Machine-learning estimates, not calculations

With ML-predicted DFT-HSE06, we obtain for a complex of a F interstitial and a Li interstitial in baddeleyite-type HfO2 a binding energy of the complex for EF at midgap (positive if bound) of 0.67 eV.

Calculations on diffusion of interstitial Ti in diamond-cubic Si (q=+2) with ML-predicted DFT-r2SCAN yield a migration barrier of 1.48 eV.

With ML-predicted DFT-HSE06, we obtain for a complex of a Cl interstitial and a Cl interstitial in hexagonal GeO2 a binding energy of the complex for neutral pair from neutral constituents (positive if bound) of 1.91 eV.

With ML-estimated DFT-HSE06, we obtain for a complex of B substituting for Ga and Sc substituting for Ga in zincblende GaAs a binding energy of the complex for neutral pair from neutral constituents (positive if bound) of 0.06 eV.

Calculations on K on Ga's site next to interstitial Cl in wurtzite GaN (space group P63mc) with ML-DFT-HSE06 yield a binding energy of the complex for EF at midgap (positive if bound) of 1.75 eV.

With surrogate DFT-HSE06, we obtain for a complex of C substituting for O and La substituting for In in bixbyite In2O3 (space group Ia-3) a binding energy of the complex for neutral pair from neutral constituents (positive if bound) of 0.05 eV.

Calculations on a complex of a Cr interstitial and a Li interstitial in 2H-MoS2 with ML-DFT-HSE06 (remark: shallow levels aren't counted) yield a (3+/2+) CTL above the VBM of 0.38 eV.

Calculations on a complex of Ni substituting for Si and a Na interstitial in 4H-SiC (space group P63mc) with ML-predicted DFT-HSE06 (remark: shallow levels aren't counted) yield a (0/−) CTL above the VBM of 1.62 eV.

With estimated DFT-HSE06, we obtain for a complex of Ba substituting for Ga and a Cr interstitial in InGaZnO4 (indium gallium zinc oxide) (space group P2/m) (an ordered alloy) a binding energy of the complex for Ba_Ga[−] + Cr_i[3+] ⇌ (Ba_Ga-Cr_i)[2+] (positive if bound) of 1.49 eV.

With ML-predicted DFT-HSE06, we obtain for a complex of Fe substituting for Hf and a Be interstitial in HfZrO4 (hafnium zirconium oxide) (space group Pc) (an ordered alloy) (remark: shallow levels aren't counted) a (0/2−) CTL above the VBM of 4.78 eV.

Calculations on a complex of a Be interstitial and an O interstitial in Ge-I with ML-estimated DFT-HSE06 (remark: shallow levels aren't counted) yield a (2+/0) CTL below the CBM of 0.41 eV.

Calculations on a complex of a Li interstitial and a Li interstitial in beta-Si3N4 with ML-DFT-HSE06 (remark: shallow levels aren't counted) yield a (2+/0) CTL above the VBM of 3.56 eV.

Calculations on diffusion of interstitial Zr in fluorite-type CaF2 (q=+2) with ML-estimated DFT-r2SCAN yield a migration barrier of 2.43 eV.

Calculations on a complex of Ga substituting for Al and Se substituting for N in wurtzite AlN (space group P63mc) with ML-DFT-HSE06 yield a binding energy of the complex for Ga_Al[0] + Se_N[+] ⇌ (Ga_Al-Se_N)[+] (positive if bound) of 0.13 eV.

With surrogate DFT-r2SCAN, we obtain for diffusion of interstitial O in diamond-cubic C (q=0) a migration barrier of 3.55 eV.

With ML-estimated DFT-HSE06, we obtain for a complex of Ba substituting for Si and C substituting for Si in alpha-quartz SiO2 (space group P3221) a binding energy of the complex for Ba_Si[2−] + C_Si[0] ⇌ (Ba_Si-C_Si)[2−] (positive if bound) of 1.51 eV.